Surrogate-model predictions

orthorhombic YSi(010) deposited on rhombohedral Bi₂Te₂S(0001) / estimated r2SCAN+rVV10 (remark: this method failed a lab check: work of separation) / ideal work of separation (W_sep) 1.22 J/m2
Mo(110) on B-ended W2B(001) (CuAl2 structure) / estimated r2SCAN+rVV10 (remark: this method has passed no lab check, and failed one on pairs that react) / separation work 5.4 J/m2
fcc Pd(111) deposited on monoclinic CuAl(001) / estimated r2SCAN+rVV10 / ideal work of separation (W_sep) 4.12 J/m2
P-3m1 SnSe2(0001) on R-3m NaHF2(01-12) / estimated r2SCAN+rVV10 / ideal work of separation (W_sep) 0.19 J/m2
I4/mmm Y2BiO2(001) on Amm2 BaTiO3(010) / estimated r2SCAN+rVV10 (remark: this method failed a lab check: work of separation) / ideal work of separation (W_sep) 1.71 J/m2
MAX-phase Ti₂AlN(0001) deposited on orthorhombic Ca₃VN₃(010) / estimated r2SCAN+rVV10 (remark: this method failed a lab check: work of separation) / ideal work of separation (W_sep) 2.08 J/m2
I-42d CuAlSe2(101) on Pm-3m Ca3BiN(110) / estimated r2SCAN+rVV10 / ideal work of separation (W_sep) 0.96 J/m2
zinc-blende AlSb(100) deposited on tetragonal BiOI(001) / estimated r2SCAN+rVV10 / ideal work of separation (W_sep) 0.26 J/m2
tetragonal CoPt(001) deposited on orthorhombic GeSe(100) / estimated r2SCAN+rVV10 (remark: this method failed a lab check: work of separation) / ideal work of separation (W_sep) 2.54 J/m2
NaTl-type LiGa(110) deposited on cubic YZn(111) / estimated r2SCAN+rVV10 / ideal work of separation (W_sep) 1.88 J/m2
fcc Cu(100) deposited on orthorhombic La₃TaO₇(001) / estimated r2SCAN+rVV10 (remark: this method failed a lab check: work of separation) / ideal work of separation (W_sep) 1.07 J/m2
413 MAX phase AlTi₄N₃(0001) deposited on cubic CoSi₂(110) / estimated r2SCAN+rVV10 / ideal work of separation (W_sep) 4.94 J/m2
anti-ThCr2Si2-type Gd₂BiO₂(101) deposited on cubic LaNi₂(100) / estimated r2SCAN+rVV10 / ideal work of separation (W_sep) 2.15 J/m2
tetragonal Y₂BiO₂(103) deposited on bcc Li(110) / estimated r2SCAN+rVV10 / ideal work of separation (W_sep) 1.21 J/m2
I4/m Nb5Se4(100) on F-43m SiGe(110) / estimated r2SCAN+rVV10 (remark: this method failed a lab check: work of separation) / ideal work of separation (W_sep) 1.02 J/m2
Ce(001) coating on CdF₂(111) / estimated r2SCAN+rVV10 (remark: this method failed a lab check: a work of adhesion's change between two substrates) / separation work 2.59 J/m2